Machine-learning estimates for possibly hypothetical materials (not calculations)

At the ML-r2SCAN+U shifted to the HSE06 gap level, GeIr6O11 [Cc, #9] shows a static refractive index n(0) of 2.97.
At the ML-r2SCAN+U shifted to the HSE06 gap level, RhTaMoO7 [P2_1/c, #14] shows a static refractive index n(0) of 2.67.
According to ML-r2SCAN+rVV10 shifted to the HSE06 gap, Li3BrI2 [Cc, #9] has a static refractive index n(0) of 1.76.
At the ML-r2SCAN shifted to the HSE06 gap level, AsHfNbO6 [P4_2nm, #102] shows a static refractive index n(0) of 2.29.
At the ML-r2SCAN+rVV10 shifted to the HSE06 gap level, Ag3PSe4 [Pmn21] shows a static refractive index n(0) of 2.79.
According to ML-r2SCAN shifted to the HSE06 gap, K2Zr6O13 [C2/m, #12] has a static refractive index n(0) of 1.91.
At the ML-r2SCAN shifted to the HSE06 gap level, Sr5Nb4O15 [P2_12_12, #18] shows a static refractive index n(0) of 2.07.
According to ML-r2SCAN+rVV10 shifted to the HSE06 gap, Cd3AsI2BrCl3 [C2/m, #12] has a static refractive index n(0) of 2.22.
At the ML-r2SCAN shifted to the HSE06 gap level, Ge3MoO9 [P1, #1] shows a static refractive index n(0) of 1.83.
At the ML-r2SCAN+rVV10 shifted to the HSE06 gap level, Rb4Ca3Ce2Br9Cl9 [C2/m, #12] shows a static refractive index n(0) of 1.74.
At the ML-r2SCAN shifted to the HSE06 gap with spin–orbit coupling level, ScPaPb2O8 [I-4m2, #119] shows a static refractive index n(0) of 2.30.
At the ML-r2SCAN shifted to the HSE06 gap level, SrCa6O(AsO4)4 [R-3m] shows a static refractive index n(0) of 1.73.
According to ML-r2SCAN shifted to the HSE06 gap, Li2Sn2Se3 [P-1, #2] has a static refractive index n(0) of 3.01.
According to ML-r2SCAN shifted to the HSE06 gap, MnTiSb(PO4)3 [R3c, #161] has a static refractive index n(0) of 1.80.
At the ML-r2SCAN+U shifted to the HSE06 gap level, MgCoF6 [R-3, #148] shows a static refractive index n(0) of 1.70.
According to ML-r2SCAN+rVV10 shifted to the HSE06 gap, Ti2N2BrCl [Pmm2, #25] has a static refractive index n(0) of 2.63.
At the ML-r2SCAN+rVV10 shifted to the HSE06 gap level, Na2BaBiH [P4/mmm, #123] shows a static refractive index n(0) of 3.00.
According to ML-r2SCAN shifted to the HSE06 gap, Sr22Ta10O47 [P1, #1] has a static refractive index n(0) of 1.89.
At the ML-r2SCAN+U shifted to the HSE06 gap level, RbCrF3 [I4/mcm, #140] shows a static refractive index n(0) of 1.539.
At the ML-r2SCAN+rVV10 shifted to the HSE06 gap level, BaAg2GeSe2S2 [C2] shows a static refractive index n(0) of 2.53.
According to ML-r2SCAN+U shifted to the HSE06 gap, KS2O2(PO4)(P2O7) [C2/c, #15] has a static refractive index n(0) of 1.543.
According to ML-r2SCAN shifted to the HSE06 gap with spin–orbit coupling, Cs2U3O8(IO3)4 [P-1, #2] has a static refractive index n(0) of 1.86.
According to ML-r2SCAN+U shifted to the HSE06 gap, Cu3Ni(OH)6Cl2 [R-3m] has a static refractive index n(0) of 1.80.
At the ML-r2SCAN shifted to the HSE06 gap level, NbRuSbO6 [P312, #149] shows a static refractive index n(0) of 2.92.